Surrogate-model predictions for real and hypothetical materials (not first-principles results):

melt-quenched amorphous Ag0.61Se0.39; ML-r²SCAN with HSE06's shift (remark: a learned potential made the glass; this method failed a lab check); predicted Tauc optical gap: 1.1 eV
melt-quenched amorphous magnesium silicon oxynitride (Mg0.52Si0.48O0.509N0.648); ML-r²SCAN with HSE06's shift (remark: a learned potential made the glass; this method failed a lab check); predicted Tauc optical gap: 4.4 eV
amorphous Zr50Sr43Sc7 oxynitride with 25% N; ML-r²SCAN with HSE06's shift (remark: a learned potential made the glass; this method failed a lab check); predicted Tauc optical gap: 3.5 eV
amorphous Si₀.₈₂Zn₀.₁Ti₀.₀₈Ox; ML-r²SCAN with HSE06's shift (remark: a learned potential made the glass; this method failed a lab check); predicted Tauc optical gap: 4.9 eV
amorphous Si49B43P8 oxide; ML-r²SCAN with HSE06's shift (remark: a learned potential made the glass; this method failed a lab check); predicted Tauc optical gap: 8.1 eV
melt-quenched amorphous Y0.58Al0.42Ox; ML-r²SCAN with HSE06's shift (remark: a learned potential made the glass; this method failed a lab check); predicted Tauc optical gap: 5.6 eV
melt-quenched amorphous Sn0.32Hf0.31Nb0.29Si0.08O2.15; ML-r²SCAN with HSE06's shift (remark: a learned potential made the glass; this method failed a lab check); predicted Tauc optical gap: 4.1 eV
melt-quenched amorphous Ge0.33Se0.32As0.21S0.14; ML-r²SCAN with HSE06's shift (remark: a learned potential made the glass; this method failed a lab check); predicted Tauc optical gap: 1.2 eV
amorphous Sc71Si29 oxynitride with 14% N; ML-r²SCAN with HSE06's shift (remark: a learned potential made the glass; this method failed a lab check); predicted Tauc optical gap: 4.6 eV
melt-quenched amorphous lanthanum hafnium oxynitride (La0.91Hf0.09O1.202N0.229); ML-r²SCAN with HSE06's shift (remark: a learned potential made the glass; this method failed a lab check); predicted Tauc optical gap: 3.2 eV
melt-quenched amorphous Ti0.47Al0.21Si0.18Zr0.14O1.9; ML-r²SCAN with HSE06's shift (remark: a learned potential made the glass; this method failed a lab check); predicted Tauc optical gap: 4.3 eV
melt-quenched amorphous Sc0.54Hf0.46O1.73; ML-r²SCAN with HSE06's shift (remark: a learned potential made the glass; this method failed a lab check); predicted Tauc optical gap: 5.4 eV
amorphous Ga56Sn30Co14 oxide; ML-r²SCAN with HSE06's shift (remark: a learned potential made the glass; this method failed a lab check); predicted Tauc optical gap: 2.9 eV
melt-quenched amorphous boron titanium zinc oxynitride (B0.62Ti0.33Zn0.05O0.803N0.558); ML-r²SCAN with HSE06's shift (remark: a learned potential made the glass; this method failed a lab check); predicted Tauc optical gap: 3.4 eV
melt-quenched amorphous Ag0.49Se0.32As0.19; ML-r²SCAN with HSE06's shift (remark: a learned potential made the glass; this method failed a lab check); predicted Tauc optical gap: 0.9 eV
melt-quenched amorphous Te0.47As0.38P0.1Sb0.05; ML-r²SCAN with HSE06's shift (remark: a learned potential made the glass; this method failed a lab check); predicted Tauc optical gap: 0.6 eV